Values estimated by a neural network for real and hypothetical materials:

cubic Co6Zr2C [Fm-3m] was studied in ML-DFT-r2SCAN, where its predicted VBM–CBM gap equals 0.00 eV.

Within ML-DFT-r2SCAN, C16H11ClO2 [P-1] is found to have an ion-clamped dielectric constant of 3.17.

Ag vacancy in AgCu2PS4 [Pmn21] (in the growth that favours it most) was studied in ML-r2SCAN with HSE06 band edges (remark: further charges may be stable), where its formation energy with the Fermi level at midgap equals -0.58 eV.

Within ML-HSE06 with spin–orbit coupling, In0.25Al0.4375Ga0.3125N/In0.3125Al0.6875N on AlN(0001) (remark: this method failed a lab check) is found to have a band offset VBM(first layer) − VBM(second layer) of 0.00 eV.

A (100)-oriented surface of monoclinic PdGeAs2 [P21/c] was studied in ML-r2SCAN+rVV10, where its surface energy equals 0.65 J/m2.

the Na impurity in Ti at T = 600 K was studied in ML-DFT-r2SCAN, where its GB segregation free energy equals -0.27 eV.

The point defect Fe_Zn in monoclinic Zn2Ge2As3P [C2] was studied in ML-DD-RSH-CAM (remark: further charges may be stable), where its acceptor ionization energy (-/0) equals 1.11 eV.

Within ML-r2SCAN+rVV10 with HSE06 band edges, a CuPd(110)/carbon(111) (diamond type) stack is found to have an n-type Schottky barrier of 3.86 eV.